Machine-learning estimates, not calculations

Within estimated r2SCAN+rVV10, an α-Al(100)/orthorhombic In4Se3(100) stack (remark: this method failed a lab check: work of separation) is found to have a work of separation of 0.9 J/m².

Within estimated r2SCAN+rVV10, Fm-3m SnTe(100) on Pm-3m KMgF3(100) is found to have a work of separation of 0.3 J/m².

a CsCl-type TbZn(110)/tetragonal Hf3Si2(110) stack was studied in estimated r2SCAN+rVV10, where its work of separation equals 3.1 J/m².

a cubic BaMoO3(110)/tetragonal Sn(100) stack was studied in estimated r2SCAN+rVV10, where its work of separation equals 0.8 J/m².

Na(110) on TaN(10−10) (tungsten carbide structure) was studied in estimated r2SCAN+rVV10 (remark: this method has passed no lab check, and failed one on pairs that react), where its work of separation equals 1.4 J/m².

a bcc Mo(111)/cubic YH2(111) stack was studied in estimated r2SCAN+rVV10, where its work of separation equals 2.3 J/m².

Within estimated r2SCAN+rVV10, Fddd RuAl2(001) on P-3m1 CaMg2Bi2(0001) is found to have a work of separation of 1.6 J/m².

an orthorhombic NiSi(001)/L10 NbIr(110) stack was studied in estimated r2SCAN+rVV10, where its work of separation equals 4.6 J/m².

a cubic PrB6(111)/orthorhombic BaAg2(011) stack was studied in estimated r2SCAN+rVV10, where its work of separation equals 1.1 J/m².

a cubic Cu3TaS4(100)/orthorhombic SrCaSi(001) stack was studied in estimated r2SCAN+rVV10, where its work of separation equals 1.5 J/m².

Within estimated r2SCAN+rVV10, an A15 Nb3Au(111)/hexagonal PdTe(0001) stack is found to have a work of separation of 3.7 J/m².

Within estimated r2SCAN+rVV10, C2/m NbTe2(10-1) on C2/m Pt3Si(11-1) is found to have a work of separation of 1.2 J/m².

Within estimated r2SCAN+rVV10, a cubic TaN(100)/cubic ScPd3(100) stack is found to have a work of separation of 2.8 J/m².

a C40 NbGe2(10-10)/413 MAX phase AlTi4N3(0001) stack was studied in estimated r2SCAN+rVV10, where its work of separation equals 3.9 J/m².

a cubic V3Si(110)/cubic CuI(110) stack was studied in estimated r2SCAN+rVV10 (remark: this method failed a lab check: work of separation), where its work of separation equals 2.2 J/m².

a tetragonal Ti4O5(001)/tetragonal Sr4P2O(001) stack was studied in estimated r2SCAN+rVV10 (remark: this method failed a lab check: work of separation), where its work of separation equals 1.4 J/m².

Within estimated r2SCAN+rVV10, a tetragonal MoO2(001)/cubic TaC(100) stack is found to have a work of separation of 1.8 J/m².

a cubic Ir(110)/α-Mg3Sb2(10-11) stack was studied in estimated r2SCAN+rVV10 (remark: this method failed a lab check: work of separation), where its work of separation equals 3 J/m².

a cubic BaMoO3(100)/hexagonal WC(10-10) stack was studied in estimated r2SCAN+rVV10, where its work of separation equals 3.2 J/m².

Within estimated r2SCAN+rVV10, a γ-AgI(110)/cubic PbTiO3(100) stack is found to have a work of separation of 0.4 J/m².

Within estimated r2SCAN+rVV10, a bcc Mo(111)/orthorhombic Ni2Ge(101) stack is found to have a work of separation of 4.3 J/m².

Within estimated r2SCAN+rVV10, a L12 ThRh3(100)/orthorhombic TiGe2(001) stack is found to have a work of separation of 4.5 J/m².

Within estimated r2SCAN+rVV10, a monoclinic Cu2SiSe3(010)/orthorhombic Gd3NbO7(111) stack is found to have a work of separation of 1.2 J/m².

Within estimated r2SCAN+rVV10, the V(110)/VSi2(11−21) interface (remark: this method has passed no lab check, and failed one on pairs that react) is found to have a work of separation of 4.6 J/m².